Estimated by a model fitted to DFT

formula; functional; remark; W_sep [J/m²]
Zr(10-10)/ZrSi2(021); surrogate r²SCAN+rVV10; -; 3.56
SrGd2O4(001)/monoclinic HfO2(10-1); surrogate r²SCAN+rVV10; -; 1.46
V2MoO8(010)/GaSb(110); surrogate r²SCAN+rVV10; -; 0.7
CuAl2(101)/ZrTe3(001); surrogate r²SCAN+rVV10; -; 0.86
P63/mmc Re(10-10) on I4/mmm TiAl3(101); surrogate r²SCAN+rVV10; -; 4.46
Fm-3m NbN(100) on Cmcm CaTi2O4(001); surrogate r²SCAN+rVV10; -; 1.82
Ti5Si3(10-11)/TaB(111); surrogate r²SCAN+rVV10; -; 4.69
Ru(0001) coating on K-ended KMgF3(001) (cubic perovskite type); surrogate r²SCAN+rVV10; this method failed a lab check: a work of adhesion's change between two substrates; 0.36
Ti2AlC(0001)/CaPtO3(110); surrogate r²SCAN+rVV10; this method failed a lab check: work of separation; 7.33
NaCl(100)/NaN3(01-12); surrogate r²SCAN+rVV10; -; 0.24
TiAl(001)/MnS(100); surrogate r²SCAN+rVV10; this method failed a lab check: work of separation; 2.66
TiAl3(101)/SrPd5(0001); surrogate r²SCAN+rVV10; -; 4.68
Ru(0001)/Rh2O3(010); surrogate r²SCAN+rVV10; this method failed a lab check: work of separation; 3.65
Ta2GaC(0001)/Zn2V2O7(110); surrogate r²SCAN+rVV10; this method failed a lab check: work of separation; 3.03
YPd3(110)/KN3(100); surrogate r²SCAN+rVV10; this method failed a lab check: work of separation; 1.03
Rh(001) coating on RuB2(110) (ruthenium diboride type); surrogate r²SCAN+rVV10; this method has passed no lab check, and failed one on pairs that react; 4.97
VRh3(111)/MgAg(111); surrogate r²SCAN+rVV10; -; 2.95
Tl(0001) coating on SnO2(100) (rutile type); surrogate r²SCAN+rVV10; this method failed a lab check: a work of adhesion's change between two substrates; 0.81
Au(100)/Bi4Si3O12(110); surrogate r²SCAN+rVV10; this method failed a lab check: work of separation; 0.68
NiB(010)/ZrB2(10-11); surrogate r²SCAN+rVV10; -; 3.27
Au(111) coating on Mo-ended Mo3Si(110) (A15 type); surrogate r²SCAN+rVV10; this method has passed no lab check, and failed one on pairs that react; 3.38
Ni3Sn4(001)/MoP(0001); surrogate r²SCAN+rVV10; -; 3.95
Sr(111) coating on MgB-ended MgB2(10−14) (aluminium diboride type); surrogate r²SCAN+rVV10; this method has passed no lab check, and failed one on pairs that react; 1.68
LiGa(111)/KDyS2(10-11); surrogate r²SCAN+rVV10; this method failed a lab check: work of separation; 0.8